Estimated by a model fitted to DFT

[surrogate r2SCAN meta-GGA] ZrO2 (P42/nmc), Ag migration by the interstitial mechanism, tetragonal, charge +2: migration barrier = 1.86 eV
[ML-estimated r2SCAN meta-GGA] 3C-silicon carbide, migration of the Ru interstitial, q=+1: migration barrier = 2.29 eV